Estimates from a network trained on simulations for possibly hypothetical materials:

Calculations on amorphous Mg26Sb68S6 with ML-r2SCAN+rVV10 (remark: a learned potential made the glass) yield a density of 5.2 g/cm³.
With ML-r2SCAN+rVV10, we obtain for a-Bi₀.₇₁Zr₀.₁₇La₀.₀₉Si₀.₀₃Ox (remark: a learned potential made the glass) a density of 7.6 g/cm³.
With ML-r2SCAN+rVV10, we obtain for a-Te₀.₅₁Sb₀.₃₆Se₀.₁₃ (remark: a learned potential made the glass) a density of 5.7 g/cm³.
With ML-r2SCAN+rVV10, we obtain for amorphous hafnium indium oxynitride (Hf₀.₉In₀.₁O₁.₅₆₇N₀.₂₅₅) (remark: a learned potential made the glass) a density of 9.5 g/cm³.
With ML-r2SCAN+rVV10, we obtain for a-Si₀.₇₁P₀.₁₂B₀.₀₉Al₀.₀₈Ox (remark: a learned potential made the glass) a density of 2.2 g/cm³.
Calculations on amorphous Ta43Hf38Zn10Ti9 oxide with ML-r2SCAN+rVV10 (remark: a learned potential made the glass) yield a density of 8.0 g/cm³.
Calculations on a-Ca₀.₃₈B₀.₃₅Si₀.₂₇Ox with ML-r2SCAN+rVV10 (remark: a learned potential made the glass) yield a density of 2.6 g/cm³.
With ML-r2SCAN+rVV10, we obtain for a-Lu₀.₃La₀.₃Al₀.₂₅Hf₀.₁₅Ox (remark: a learned potential made the glass) a density of 7.0 g/cm³.
Calculations on a-LaBiOx (La:Bi = 76:24) with ML-r2SCAN+rVV10 (remark: a learned potential made the glass) yield a density of 6.7 g/cm³.
Calculations on amorphous Mg82W18 oxide with ML-r2SCAN+rVV10 (remark: a learned potential made the glass) yield a density of 4.4 g/cm³.
Calculations on amorphous tin indium gallium oxide (In/(Sn+In+Ga) = 0.35, Ga/(Sn+In+Ga) = 0.13) with ML-r2SCAN+rVV10 (remark: a learned potential made the glass) yield a density of 6.6 g/cm³.
Calculations on amorphous hafnium lanthanum silicon strontium oxynitride (Hf₀.₆₅La₀.₁₈Si₀.₀₉Sr₀.₀₈O₁.₄₇₁N₀.₂₃₉) with ML-r2SCAN+rVV10 (remark: a learned potential made the glass) yield a density of 7.9 g/cm³.
Calculations on Fe₀.₄₅P₀.₂₈Co₀.₁₇Si₀.₁ metallic glass with ML-r²SCAN (remark: a learned potential made the glass) yield a density of 6.7 g/cm³.
With ML-r2SCAN+rVV10, we obtain for amorphous lanthanum hafnium zirconium oxynitride (La₀.₅₁Hf₀.₂₉Zr₀.₂O₁.₁₆₃N₀.₃₈₈) (remark: a learned potential made the glass) a density of 7.0 g/cm³.
With ML-r2SCAN+rVV10, we obtain for amorphous Ti51Y49 oxynitride with 39% N (remark: a learned potential made the glass) a density of 4.7 g/cm³.
With ML-r2SCAN+rVV10, we obtain for a-Ge₀.₅Se₀.₄₄Te₀.₀₆ (remark: a learned potential made the glass) a density of 4.9 g/cm³.